These calculated values have been blurred a little, so none is exact

alpha-quartz SiO2 (P3_221, #154), carbon-for-oxygen substitution adjacent to copper at an interstitial site by approximate hybrid DFT (HSE06) → association energy for C_O[-] + Cu_i[+] -> (C_O-Cu_i)[0] (energy cost of separating the pair) 2.93 eV
bixbyite In2O3, zirconium-for-indium substitution adjacent to a vacancy on the indium sublattice by approximate hybrid DFT (HSE06) → association energy for neutral defects (energy cost of separating the pair) 1.18 eV
zinc-blende GaSb, vacancy on the antimony sublattice adjacent to hydrogen at an interstitial site by approximate hybrid DFT (HSE06) (remark: v_Sb–H_i can rearrange into a lower defect; v_Sb(-1) can rearrange into a lower defect; v_Sb can rearrange into a lower defect) → association energy for V_Sb[-] + H_i[+] -> (V_Sb-H_i)[0] (energy cost of separating the pair) 1.64 eV
2H-MoS2, niobium-for-molybdenum substitution adjacent to a vacancy on the sulfur sublattice by approximate hybrid DFT (HSE06) → association energy for Nb_Mo[-] + V_S[0] -> (Nb_Mo-V_S)[-] (energy cost of separating the pair) 0.31 eV
Si-I, vacancy adjacent to fluorine at an interstitial site by approximate hybrid DFT (HSE06) → association energy for V_Si[0] + F_i[+] -> (V_Si-F_i)[+] (energy cost of separating the pair) 1.65 eV
beta-Si3N4, carbon-for-nitrogen substitution adjacent to a phosphorus-for-silicon substitution by approximate hybrid DFT (HSE06) → association energy for neutral defects (energy cost of separating the pair) 3.98 eV
monoclinic ZrO2 (P21/c), F on O's site next to a vacancy of O by approximate hybrid DFT (HSE06) → association energy for F_O[+] + V_O[-] -> (F_O-V_O)[0] (energy cost of separating the pair) 0.56 eV
monoclinic Ga2O3, aluminum-for-gallium substitution adjacent to a germanium-for-gallium substitution by approximate hybrid DFT (HSE06) → association energy for neutral defects (energy cost of separating the pair) -0.02 eV
4H-SiC (P63mc), N on C's site next to interstitial N by approximate hybrid DFT (HSE06) (remark: N_i can rearrange into a lower defect) → association energy for EF = Ev + Eg/2 (energy cost of separating the pair) 1.11 eV
theta-Al2O3, nitrogen-for-oxygen substitution adjacent to a vacancy on the aluminum sublattice by approximate hybrid DFT (HSE06) (remark: N_O–v_Al(-4) may not be converged; N_O–v_Al can rearrange into a lower defect; v_Al(-3) may not be converged) → association energy for N_O[-] + V_Al[3-] -> (N_O-V_Al)[4-] (energy cost of separating the pair) -1.47 eV
baddeleyite-type HfO2, oxygen interstitial adjacent to an oxygen interstitial by approximate hybrid DFT (HSE06) → association energy for O_i[0] + O_i[+] -> (O_i-O_i)[+] (energy cost of separating the pair) 0.8 eV
monoclinic HfZrO4 (Pc, #7), lanthanum-for-zirconium substitution adjacent to an yttrium-for-hafnium substitution, an ordered alloy by approximate hybrid DFT (HSE06) (remark: the host may rearrange around La_Zr–Y_Hf(+2); the host may rearrange around La_Zr(+2); the host may rearrange around Y_Hf(+1)) → association energy for Fermi level at the host's own trapped hole's level (energy cost of separating the pair) 0.65 eV